Estimates, from a fitted model

# ML-estimated formation energy [eV/atom]; ML-estimated volume per atom [Å³]
UIn₂: -0.23 25.3
PuS2: -1.86 20.7
Cs₂KPuCl₆: -2.38 35.5
PaH₅: -0.27 8.86
ThSi₆Se₁₁S₃: -0.78 27.9
K₄U₃O₁₁: -2.98 16.71
tetragonal U₃Ge (I4/mcm): -0.25 21.0
K2Se7U2: -1.35 28.9
orthorhombic K₂AcBr₅ (Pnma): -2.27 34.1
cubic plutonium monocarbide (Fm-3m): -0.38 16.14
Th3Sn4: -0.65 28.5
PuFe: -0.11 17.67
SrPuO3: -3.45 15.48
RbUFeSe5: -1.07 28.6
K₄HgU₃S₁₂: -1.42 27.0